Surrogate-model predictions

When MgAl$_{2}$O$_{4}$(111) (Fd-3m)/AlGa$_{3}$N$_{4}$(010) (Cm) [wurtzite (11-20)] is calculated with ML-estimated r²SCAN+rVV10, the interfacial work of separation is 2.3 J/m².

We ran ML-estimated r²SCAN+rVV10 on ZnGeAs$_{2}$(110) (I-42d)/Si$_{3}$Ge(112) (P-4m2) [diamond structure (110)] and found that its interfacial work of separation is 2.4 J/m².

When Fm-3m YSe(100) on P63/mmc Cr2AlC(10-10) is calculated with ML-estimated r²SCAN+rVV10, the interfacial work of separation is 1.1 J/m².

When Pt(111) on ZnAl2O4(001) (spinel structure) is calculated with ML-estimated r²SCAN+rVV10 (remark: this method failed a lab check: a work of adhesion's change between two substrates), the interfacial work of separation is 1 J/m².

When W(110) (Im-3m)/ErSb(100) (Fm-3m) is calculated with ML-estimated r²SCAN+rVV10, the interfacial work of separation is 2.6 J/m².

When P63/mcm Hf5Ge3(10-10) on Fm-3m LaN(100) is calculated with ML-estimated r²SCAN+rVV10 (remark: this method failed a lab check: work of separation), the interfacial work of separation is 2.7 J/m².

When CoAl$_{2}$O$_{4}$(100) (Fd-3m)/Zn$_{3}$P$_{2}$(001) (P4$_{2}$/nmc) is calculated with ML-estimated r²SCAN+rVV10, the interfacial work of separation is 1.3 J/m².

When P21/m NbSe3(001) on I4/mcm Nb5Si3(100) is calculated with ML-estimated r²SCAN+rVV10, the interfacial work of separation is 2.7 J/m².